Crystal; Theory; Remark; E_v(first layer) - E_v(second layer) [eV]
BaTi0.25Hf0.75O3/BiY0.75Al0.25O3, strained to Ba0.5Pb0.5Hf0.25Sn0.75O3 (001); an ML model of a dielectric-dependent hybrid + spin-orbit coupling; this method failed a lab check; -1.07
β-Al0.75Ga1.25O3/β-Al0.5In0.5GaO3 on β-Al0.75Ga1.25O3(010); an ML model of a dielectric-dependent hybrid + spin-orbit coupling; this method failed a lab check; -0.26
Pb0.5Sr0.5TiO3/LaLuO3, strained to BaSnO3 (001); an ML model of a dielectric-dependent hybrid + spin-orbit coupling; this method failed a lab check; 0.55
KTaO3/SrHf0.75Zr0.25O3, strained to CaSnO3 (001); an ML model of a dielectric-dependent hybrid + spin-orbit coupling; this method failed a lab check; 0.17
β-Ga1.5Al0.5O3/β-Al0.25In0.25Ga1.5O3, strained to β-Al1.25In0.25Ga0.5O3 (001); an ML model of a dielectric-dependent hybrid + spin-orbit coupling; this method failed a lab check; -0.02
β-Al1.25In0.25Ga0.5O3/β-In0.5Al1.5O3, strained to β-AlGaO3 (−201); an ML model of a dielectric-dependent hybrid + spin-orbit coupling; this method failed a lab check; -0.10
Ca0.5Ba0.5TiO3/KNbO3, strained to NaNbO3 (001); an ML model of a dielectric-dependent hybrid + spin-orbit coupling; this method failed a lab check; 0.27
SrSn0.5Hf0.5O3/PbSnO3, strained to Sr0.5Ca0.5Zr0.75Ti0.25O3 (001); an ML model of a dielectric-dependent hybrid + spin-orbit coupling; this method failed a lab check; -1.20
Ca0.5Ba0.5HfO3/LaSc0.5Al0.5O3, strained to SrSnO3 (001); an ML model of a dielectric-dependent hybrid + spin-orbit coupling; this method failed a lab check; -0.51
Bi0.5Y0.5LuO3/SrZrO3, strained to KTaO3 (001); an ML model of a dielectric-dependent hybrid + spin-orbit coupling; this method failed a lab check; 1.60
PbTi0.75Zr0.25O3/LaIn0.5Al0.5O3, strained to LaAlO3 (001); an ML model of a dielectric-dependent hybrid + spin-orbit coupling; this method failed a lab check; 1.34
Sr0.5Pb0.5Zr0.75Hf0.25O3/Pb0.5Ba0.5ZrO3, strained to SrZrO3 (001); an ML model of a dielectric-dependent hybrid + spin-orbit coupling; this method failed a lab check; 0.23
SrHfO3/LaLuO3, strained to Rb0.5Ag0.5TaO3 (001); an ML model of a dielectric-dependent hybrid + spin-orbit coupling; this method failed a lab check; -0.93
β-Ga2O3/β-Ga0.75Al1.25O3, strained to β-Al1.25Ga0.75O3 (001); an ML model of a dielectric-dependent hybrid + spin-orbit coupling; this method failed a lab check; 0.20
SrTi0.75Ge0.25O3/KNbO3 on AgNbO3(001); an ML model of a dielectric-dependent hybrid + spin-orbit coupling; this method failed a lab check; 0.18
β-Ga1.75In0.25O3/β-Ga0.5Al1.5O3, strained to β-Ga2O3 (001); an ML model of a dielectric-dependent hybrid + spin-orbit coupling; this method failed a lab check; 0.28
Pb0.5Ca0.5SnO3/LaScO3, strained to NdGaO3 (001); an ML model of a dielectric-dependent hybrid + spin-orbit coupling; this method failed a lab check; 0.80
La0.5Y0.5Al0.25In0.75O3/Ba0.5Pb0.5Hf0.75Sn0.25O3, strained to NdScO3 (001); an ML model of a dielectric-dependent hybrid + spin-orbit coupling; this method failed a lab check; -0.15
PbTi0.25Zr0.75O3/NaNbO3, strained to SrTiO3 (001); an ML model of a dielectric-dependent hybrid + spin-orbit coupling; this method failed a lab check; 1.11
β-Al1.25In0.25Ga0.5O3/β-Al0.5In0.25Ga1.25O3, strained to β-Ga2O3 (010); an ML model of a dielectric-dependent hybrid + spin-orbit coupling; this method failed a lab check; -0.24
SrSn0.75Zr0.25O3/Pb0.5Sr0.5TiO3, strained to LaScO3 (001); an ML model of a dielectric-dependent hybrid + spin-orbit coupling; this method failed a lab check; -1.55
PbTi0.75Zr0.25O3/Ba0.5Sr0.5Zr0.75Sn0.25O3, strained to PbHfO3 (001); an ML model of a dielectric-dependent hybrid + spin-orbit coupling; this method failed a lab check; 1.43
Ba0.5Ca0.5Sn0.5Ti0.5O3/NaSbO3, strained to SrZr0.75Sn0.25O3 (001); an ML model of a dielectric-dependent hybrid + spin-orbit coupling; this method failed a lab check; 0.15
Pb0.5Ca0.5TiO3/KNbO3, strained to LSAT (001); an ML model of a dielectric-dependent hybrid + spin-orbit coupling; this method failed a lab check; 1.48